ML estimates for known or invented materials (not simulated directly)

Crystal; Space group; Case; Theory; Remark; Result
P63/mmc WSe2(0001) on Pnma NdBO3(100), fit 2; -; -; ML-r²SCAN+rVV10; this method failed a lab check; interfacial work of separation 0.4 J/m^2
RuAl (110)/Mo-ended Mo2B (001); -; -; ML-r²SCAN+rVV10; this method failed a lab check; interfacial work of separation 5.1 J/m^2
Pt5Pd10Ag6Ti3; P6mm, #183; -; ML-DFT (r2SCAN); -; E_form -0.4 eV atom⁻¹
PdGa2O6V; C2/c, #15; (021) face; ML-DFT (r2SCAN); -; IP 5.7 eV
Zr2Ni on AlGaSb2(110); -; -; ML-DFT (r2SCAN); -; interfacial energy σ 0.0 J/m^2
Rh2Ba3O9; P63/mmc, #194; O self-interstitial; ML-hybrid DFT (HSE06); further charges may be stable; (0/+1) thermodynamic transition level above the valence band edge 0.9 eV
AcPb2IBrF5; C2, #5; -; ML-hybrid DFT (HSE06); -; predicted electronic band gap 3.8 eV
AlAs/In0.25Ga0.75As on GaAs(001); -; -; ML-HSE06 + spin-orbit coupling; this method failed a lab check; conduction band offset (second layer relative to the first layer) -0.3 eV